Machine-learning estimates, not calculations

* Pnma GeSe(100) on R-3m RbLuS2(10-14): ML-estimated r2SCAN+rVV10 work of separation (WoS) 0.49 J/m²
* P63/mmc K3Bi(0001) on Fm-3m KCl(100): ML-estimated r2SCAN+rVV10 work of separation (WoS) 0.22 J/m²